| crystal | symmetry | system | theory | κ<sub>L</sub> [W/(m K)] |
|---|---|---|---|---|
| SrScAlO6 | P312 | at 300 K | ML-DFT (r2SCAN) | 6 |
| triclinic Ag<sub>2</sub>Cr<sub>3</sub>Hf<sub>4</sub>Si<sub>3</sub>O<sub>24</sub> | P1 | at 300 K | ML-DFT (r2SCAN) | 0.9 |
| orthorhombic potassium strontium hexanitrocuprate(II) | Fmmm | at 300 K | ML-DFT (r2SCAN) | 1.0 |
| Sn3Ge3Se4S2 | P3 | at 300 K | ML-DFT (r2SCAN) | 1.4 |
| monoclinic Ni<sub>2</sub>Si<sub>2</sub>AsP<sub>3</sub> | C2 | at 300 K | ML-DFT (r2SCAN) | 16 |
| LuCd2SbO6 | R3 | at 300 K | ML-DFT (r2SCAN) | 5 |
| orthorhombic Zr<sub>2</sub>N<sub>2</sub>Se | Pna2<sub>1</sub> | at 300 K | ML-DFT (r2SCAN) | 10 |
| Pr4Y2Lu2PdO15 | C2/m | at 300 K | ML-DFT (r2SCAN) | 4 |
| Zn2AlSbSe2 | Imm2 | at 300 K | ML-DFT (r2SCAN) | 10 |
| monoclinic AgMgPd<sub>2</sub>O<sub>6</sub> | C2/m | at 300 K | ML-r2SCAN+U | 9 |
| orthorhombic MnVSbO<sub>6</sub> | Pbcn | at 300 K | ML-r2SCAN+U | 8 |
| ScInS3 | P21/m | at 300 K | ML-r2SCAN+rVV10 | 1.8 |